Properties predicted by machine learning (not simulated directly):

At the ML-DFT-HSE06 level, a Li interstitial defect in Nb$_{2}$O$_{5}$ [C2/m] (remark: further charges may be stable) shows an ε(0/+) − E$_{v}$ of 3.7 eV.

According to ML-r²SCAN+rVV10, Sr$_{2}$Ca$_{2}$As$_{2}$O [I4/mmm] (remark: without LO-TO splitting) has a highest phonon wavenumber at q = 0 (without LO–TO splitting) of 379 cm^-1.

According to ML-r²SCAN+rVV10, a (21$\bar{3}$0)-oriented K$_{2}$PtGe$_{3}$ surface [P$\bar{6}$2m] has a surface energy γ of 0.5 J m⁻².

At the ML-r²SCAN+rVV10 level, LaFeIn$_{12}$Se$_{21}$ [P1] shows a predicted E$_{g}$ of 0.9 eV.

According to ML-DFT-r2SCAN, CsNbBAsO6 [Pna21] has a hole effective mass of 5 mₑ.

According to an ML model of a learned potential, amorphous Ge42Se58 has a mass density ρ$_{m}$ of 4.5 g/cc.

At the ML-r²SCAN+rVV10 on a learned potential's paths level, interstitial Ge diffusion in Na$_{3}$YGe$_{6}$Au$_{2}$ [Cmm2] (path: the easiest) shows a barrier height for migration of 0.4 eV.

According to ML-DFT-r2SCAN, non-crystalline Bi$_{0.92}$Ti$_{0.08}$O$_{1.54}$ (remark: a learned potential made the glass) has a static dielectric constant ε$_{0}$ of 26.

According to ML-HSE06 on a learned potential's paths, In vacancy hopping in InAl$_{2}$P$_{3}$ [Imm2] (ion charge: 2, path: the easiest) has a barrier height for migration of 1.6 eV.

According to ML-HSE06 + SOC, In$_{0.5}$Ga$_{0.5}$P$_{0.4375}$Sb$_{0.5625}$/In$_{0.0625}$Ga$_{0.9375}$As$_{0.125}$Sb$_{0.875}$ (substrate: ZnTe(110)) (remark: this method failed a lab check) has an E$_{c}$(In$_{0.0625}$Ga$_{0.9375}$As$_{0.125}$Sb$_{0.875}$) - E$_{c}$(In$_{0.5}$Ga$_{0.5}$P$_{0.4375}$Sb$_{0.5625}$) of 0.2 eV.

At the ML-DFT-r2SCAN level, Al$_{2}$MoMn [P3m1] shows a Drude plasma energy ħΩ_p of 3.1 eV.

According to ML-DFT-r2SCAN, a (001)-oriented ZrCu$_{3}$Ge$_{2}$ surface [C2/m] has a work function φ of 4.6 eV.